melt-quenched amorphous S81Si19 / ML-r2SCAN with HSE06's shift (remark: a learned potential made the glass; this method failed a lab check) / predicted Tauc gap: 2.74 eV